Task: estimate the ML-r²SCAN+rVV10 result for a-Zr0.91Ba0.09O1.91 (remark: a learned potential made the glass).
Answer: formation energy relative to the pure elements -3.64 eV per atom

Task: estimate the ML-HSE06 result for N_Te in Ga2PTe in P-3m1 (remark: further charges may be stable).
Answer: charge-state transition level (-/0) referenced to the VBM 0.06 eV

Task: estimate the ML-r²SCAN+rVV10 with HSE06 band edges result for monolayer Sb2Te3 on TiTe2 (remark: this method failed a lab check).
Answer: Schottky barrier height for electrons 0.39 eV

Q: What does ML-GW (G₀W₀@r²SCAN) give for BaNd2Ni5O12 in P3c1 (remark: 4f levels left out)?
A: The predicted bandgap is 0.68 eV.

Task: estimate the ML-r2SCAN result for amorphous Al80Sc13La7 oxynitride with 23% N (remark: a learned potential made the glass).
Answer: energy of formation (E_form) -2.75 eV per atom

Task: estimate the ML-r2SCAN result for a-Co0.44Ga0.07Si0.22B0.27 (remark: a learned potential made the glass).
Answer: ρ 6.72 g/cc

Task: estimate the ML-r²SCAN with HSE06 band edges result for a W2B contact to diamond(111) (remark: this method failed a lab check).
Answer: Schottky barrier height for electrons 4.27 eV

Q: What does ML-r²SCAN+rVV10 give for Yb6Ga2MoP2Se6 in Cmmm?
A: The K0 is 67 GPa.

Task: estimate the ML-r2SCAN result for TiVCoAl(111) surface in F-43m (from the bulk band edges).
Answer: valence band maximum below the vacuum level 3.73 eV

Q: What does ML-r²SCAN+rVV10 give for YUS4 in C2/m?
A: The electron effective mass is 6.6 m_e.

Task: estimate the ML-r2SCAN result for Sc6FeP2(001) surface in I4_1/amd.
Answer: specific surface energy 1.18 J/m^2

Task: estimate the ML-r2SCAN result for the (121) surface of CoGaMoCr in Pmmm.
Answer: vacuum work function 4.65 eV

Q: What does ML-r2SCAN give for MgNb2Pd3(10-11) surface in P-3m1?
A: The specific surface energy is 1.79 J/m^2.

Q: What does ML-HSE06 give for Co_Cu in Cu3NbTe4 in P-43m (remark: further charges may be stable)?
A: The charge-state transition level (0/+) referenced to the VBM is 0.18 eV.

Q: What does ML-r2SCAN give for Ba5Ca2O5(O2)2 in I4/mmm?
A: The total (electronic + ionic) dielectric constant is 27.3.

Q: What does ML-r²SCAN with HSE06 band edges give for B_V in Ca2BiVO6 in Cmc2_1 (remark: further charges may be stable)?
A: The charge-state transition level (-/0) referenced to the VBM is 1.08 eV.

Task: estimate the ML-r2SCAN result for a-Hf0.88Ti0.12O2 (remark: a learned potential made the glass).
Answer: zero-frequency dielectric constant 20.1

Q: What does ML-r²SCAN+rVV10 give for the Y(0001)/Ni2Si(100) interface (remark: this method failed a lab check)?
A: The ideal work of separation is 3.65 J/m^2.

Q: What does ML-r2SCAN give for amorphous Mo0.55Co0.31P0.14 alloy (remark: a learned potential made the glass)?
A: The ρ is 9.22 g/cc.

Q: What does ML-r²SCAN+rVV10 give for Sr3SiO5 in I4/mcm (at T = 300 K)?
A: The lattice thermal conductivity κ_pure of isotopically pure material is 2.09 W/mK.

Q: What does ML-r2SCAN give for Ba2LaAlO5 in Cmc2_1?
A: The clamped-ion dielectric permittivity ε(∞) is 3.72.

Q: What does ML-HSE06 give for W on Hf's site in Hf3GeO8 in P-43m (remark: further charges may be stable)?
A: The charge-state transition level (-/0) referenced to the VBM is 4.78 eV.

Task: estimate the ML-r²SCAN+rVV10 result for HfS2 monolayer in contact with Tl(10-10).
Answer: work of separation without relaxation 0.50 J/m^2

Task: estimate the ML-HSE06 result for NbC2O6 in Fddd.
Answer: clamped-ion dielectric permittivity ε(∞) 3.42

Q: What does ML-r²SCAN+rVV10 give for GaSe monolayer in contact with VN(100)?
A: The work of separation without relaxation is 0.44 J/m^2.

Task: estimate the ML-r2SCAN result for the Y–Pd exchange defect in CsCl-type PdY (charge: 0).
Answer: swap energy ΔE_swap for two nearby atoms 2.99 eV

Q: What does an ML model of the study of adsorption in HSE06+D4 (starting from r²SCAN's structures) give for In8NiRh12CaAs12(210) surface in Pm-3m?
A: The energy of adsorption of NH3 from the D4-corrected HSE06 hybrid functional is -1.18 eV.

Task: estimate the ML-r2SCAN result for a solid solution of bromine in aluminum at a temperature of 850 K.
Answer: Gibbs free energy of grain boundary segregation -1.60 eV

Q: What does ML-r²SCAN with HSE06 band edges give for Cl_O in Si5O(PO4)6 in R-3 (at the chemical potential limit most favorable to the defect) (remark: further charges may be stable)?
A: The defect formation energy E^f for a mid-gap Fermi level is 2.27 eV.

Q: What does ML-r²SCAN+rVV10 with HSE06 band edges give for HfSe2 monolayer in contact with Sn(100) (remark: this method failed a lab check)?
A: The Schottky barrier height for electrons is 0.23 eV.

Task: estimate the ML-r2SCAN result for the (101) surface of Nb6Si2O11 in C2/m.
Answer: specific surface energy 1.16 J/m^2

Q: What does ML-HSE06+SOC give for the InAs/In0.4375Al0.5625As0.125Sb0.875 heterojunction (substrate: GaSb(001)) (remark: this method failed a lab check)?
A: The valence band discontinuity ΔEv (positive if higher in the first layer) is -0.43 eV.